Estimates for ideal, clean interfaces

## trigonal SiO2 (10-11)/ε-GaSe (0001) interface
ML-r2SCAN+rVV10 results
work of separation: 0.32 J/m²

## orthorhombic TiGe2 (001)/tetragonal SrHBr (001) interface
ML-r2SCAN+rVV10 results
remark: this method failed a lab check: work of separation
work of separation: 0.41 J/m²

## hexagonal TiSe (10-10)/CaCu5-type ThIr5 (10-10) interface
ML-r2SCAN+rVV10 results
work of separation: 3.01 J/m²

## P4/mmm MnPt(001) on R-3m RbTmS2(0001)
ML-r2SCAN+rVV10 results
remark: this method failed a lab check: work of separation
work of separation: 0.38 J/m²

## P-6m2 WN(10-12) on P21/c MoO2(100)
ML-r2SCAN+rVV10 results
work of separation: 2.47 J/m²

## cubic LaN (100)/cubic ZnS (100) interface
ML-r2SCAN+rVV10 results
work of separation: 1.55 J/m²

## F-43m InP(100) on Pnnm CaCl2(010)
ML-r2SCAN+rVV10 results
work of separation: 0.4 J/m²

## cubic ScPd3 (100)/cubic ScSe (100) interface
ML-r2SCAN+rVV10 results
work of separation: 2.39 J/m²

## monoclinic BaBiO3 (10-1)/monoclinic SrBi2O4 (100) interface
ML-r2SCAN+rVV10 results
work of separation: 0.52 J/m²

## trigonal CaMg2Bi2 (0001)/rhombohedral UO2F2 (0001) interface
ML-r2SCAN+rVV10 results
work of separation: 0.78 J/m²

## cubic ZnS (100)/orthorhombic CoAsS (010) interface
ML-r2SCAN+rVV10 results
work of separation: 0.93 J/m²

## cubic Rb2Se (110)/monoclinic Cu2GeSe3 (010) interface
ML-r2SCAN+rVV10 results
work of separation: 0.64 J/m²

## tetragonal PdS (101)/orthorhombic Ca3SiO (100) interface
ML-r2SCAN+rVV10 results
work of separation: 2.52 J/m²

## cubic Co2MnGa (110)/trigonal TiTe2 (0001) interface
ML-r2SCAN+rVV10 results
work of separation: 1.24 J/m²

## tetragonal MoO2 (101)/L12-ordered CuAu3 (111) interface
ML-r2SCAN+rVV10 results
work of separation: 1.87 J/m²

## Fm-3m Co2FeAl(110) on Pm-3m MgAu(110)
ML-r2SCAN+rVV10 results
work of separation: 2.87 J/m²

## tetragonal Mn2Au (001)/orthorhombic Sc2Te3 (001) interface
ML-r2SCAN+rVV10 results
remark: this method failed a lab check: work of separation
work of separation: 1.28 J/m²

## cubic Cu3Au (100)/orthorhombic LaRh (010) interface
ML-r2SCAN+rVV10 results
work of separation: 2.4 J/m²

## cubic GaN (110)/rhombohedral LaAlO3 (10-14) interface
ML-r2SCAN+rVV10 results
work of separation: 2.4 J/m²

## pyrite-type PdSb2 (111)/L12 ScRh3 (111) interface
ML-r2SCAN+rVV10 results
work of separation: 2.94 J/m²

## NaCl-type PaN (100)/rhombohedral MgCN2 (01-12) interface
ML-r2SCAN+rVV10 results
remark: this method failed a lab check: work of separation
work of separation: 0.93 J/m²

## tetragonal InGaAs2 (100) [zincblende (110)]/tetragonal CsN3 (110) interface
ML-r2SCAN+rVV10 results
work of separation: 0.18 J/m²

## hexagonal Ti (0001)/rhombohedral double perovskite Ba2BiSbO6 (10-11) interface
ML-r2SCAN+rVV10 results
remark: this method failed a lab check: work of separation
work of separation: 3.13 J/m²

## rutile-type IrO2 (101)/β-BeO2H2 (001) interface
ML-r2SCAN+rVV10 results
remark: this method failed a lab check: work of separation
work of separation: 1.64 J/m²